Rough figures, taken from calculations and perturbed at random

Crystal & Symmetry & Case & Theory & Remark & Result \\
\hline
4H-SiC & P63mc & nearest-neighbour pair of S at a site normally held by C and the Si_C substitutional defect & approximate HSE06 & - & binding energy with pair and constituents neutral 0.17 eV \\
wurtzite GaN & - & interstitial F & approximate HSE06 & F_i can rearrange into a lower defect & transition level above valence band (+1/-1) 0.71 eV \\
monoclinic HfO2 & - & Sn_Hf substitutional defect adjacent to In occupying one Hf site & approximate HSE06 & - & defect-pair binding energy for In_Hf(-1) + Sn_Hf(0) → In_Hf–Sn_Hf(-1) -0.25 eV \\
α-Al2O3 & - & Ca-on-Al substitution in the first coordination shell of Ti substituting for Al & approximate HSE06 & - & binding energy associated with Ca_Al(+1) + Ti_Al(+1) → Ca_Al–Ti_Al(+2) 0.25 eV \\
SiO2 & P3221 & F(i) carrying total charge -1, α-quartz & approximate r2SCAN & - & rate-limiting migration barrier (along [0 0 1]) 0.51 eV \\
monoclinic ZrO2 & - & Mg at a site normally held by Zr adjacent to substitutional La on the Zr site & approximate HSE06 & the host may rearrange around La_Zr–Mg_Zr(0) & binding energy (attraction positive) for La_Zr(0) + Mg_Zr(0) → La_Zr–Mg_Zr(0) 1.53 eV \\
diamond cubic Si & Fd-3m & B_Si-V_Si pair & approximate HSE06 & - & transition level above valence band (0/-1) 0.71 eV \\
HfZrO4 & Pc & nitrogen at an oxygen site, an ordered alloy & approximate HSE06 & - & transition level above valence band (+2/+1) 1.7 eV \\